Estimates for ideal, clean interfaces

Q: What does ML-predicted r2SCAN+rVV10 give for cubic Si(100) on a tetragonal AlInP2(001) [zincblende (100)] substrate?
A: The work of separation is 1.54 J/m².